These notes report only estimates from a machine-learned model of what the named methods would give, not calculations or measurements. Some random noise has been added.

For a system consisting of the potassium(110)/TaN-terminated tungsten carbide-structured tantalum nitride (10-11) stack with fluorine at a dose of 4.9e14 cm^-2 between the layers (remark: this method has passed no lab check, and failed one on pairs that react), the ML-predicted r²SCAN+rVV10 relaxed adhesion energy (work per area to split the interface, minimized over which surface keeps the impurity) is 1.1 J m⁻².
Within the ML-predicted r2SCAN meta-GGA approximation, the relaxed interfacial work of separation for the tin(100)/Nb-terminated Nb₂AlC(0001) interface with manganese at an areal density of 11.0 nm^-2 (remark: not checked against measurements) takes the value 2.9 J m⁻².
According to ML-predicted r²SCAN+rVV10, the work of separation for iridium(111) deposited over aluminum at an areal density of 10.0 nm^-2 on strontium orthotitanate (001) (remark: this method failed a lab check: a work of adhesion's change between two substrates) equals 1.54 J m⁻².
The entry for the platinum(001)/palladium silicide (11-21) boundary decorated with 9.4 atoms/nm² of nitrogen (remark: this method has passed no lab check, and failed one on pairs that react) records the ML-predicted r²SCAN+rVV10 relaxed adhesion energy (work per area to split the interface, minimized over which surface keeps the impurity) as 1.4 J m⁻².
ML-predicted r2SCAN meta-GGA predicts the relaxed adhesion energy (work per area to split the interface, minimized over which surface keeps the impurity) for the tin(100)/W-terminated tungsten carbide (0001) stack with carbon at 1.20 monolayer coverage between the layers (remark: not checked against measurements) to be 1.36 J m⁻².
Evaluating the work of separation (relaxed, with the impurity staying on whichever surface gives the lower energy) for the cobalt(0001)/SrO-terminated strontium titanate (001) stack with 13.2 atoms/nm² of oxygen between the layers (remark: not checked against measurements) with ML-predicted r2SCAN meta-GGA gives about 0.6 J m⁻².
If you need the relaxed separation energy per unit area for niobium(110) on ditantalum boride (101) with 11.5 zirconium atoms per square nanometre between them (remark: this method has passed no lab check, and failed one on pairs that react), ML-predicted r²SCAN+rVV10 gives 3.5 J m⁻².
Question: For the copper(111)/corundum-structured alumina(0001) interface after the addition of hydrogen impurities at 3.8e14 cm⁻² (remark: not checked against measurements), what is the work of separation after relaxation in ML-predicted r2SCAN meta-GGA? Answer: 0.69 J m⁻².
ML-predicted r²SCAN+rVV10 relaxed work of separation for the tantalum(110)-on-tetragonal zirconia-structured zirconia(101) interface carrying carbon at an areal density of 7.3 nm^-2 (remark: this method failed a lab check: a work of adhesion's change between two substrates): about 0.5 J m⁻².
This section concerns silver(111) deposited over 8.9e14 carbon atoms per square centimetre on tetragonal zirconia-structured hafnium oxide (101) (remark: not checked against measurements), whose relaxed interfacial work of separation in ML-predicted r2SCAN meta-GGA is 0.26 J m⁻².
